Surrogate-model predictions for possibly hypothetical materials (not first-principles results):

ML-r2SCAN+rVV10 gives Ni(001) deposited on wurtzite-type AlN(11−20) (remark: this method failed a lab check) a work of separation W_sep of 2.5 J/m².
ML-hybrid DFT (HSE06) predicts that a N-on-O substitution (NO) in BaNiO2 in Cmcm (remark: further charges may be stable) has a (0/-1) acceptor level above the valence band of 1.4 eV.
ML-DFT (r2SCAN) predicts that amorphous As37Si14Sb18Se31 (remark: a learned potential made the glass) has a static dielectric constant ε0 of 15.
ML-DFT (r2SCAN) gives In3Te4 in Fd-3m (remark: without LO-TO splitting) a maximum zone-center phonon frequency (no LO-TO splitting) of 155 cm-1.